Calculated results with some random noise added

{"compound": "monoclinic HfO2", "system": "Lu on Hf's site next to interstitial F", "method": "approximate HSE06", "remark": "Lu_Hf–F_i(0) can rearrange into a lower defect; the host may rearrange around Lu_Hf–F_i(0); the host may rearrange around Lu_Hf–F_i(-1); Lu_Hf–F_i can rearrange into a lower defect", "0/-1 transition level relative to the CBM (downward) [eV]": 4.81}